# A fitted model's guesses for real and hypothetical materials

Calculations on a crystalline ZrMgC2 gate electrode on a-ZrO2 with ML-DFT-r2SCAN (remark: a learned potential made the glass) yield a unrelaxed work of separation of 3.3 J/m².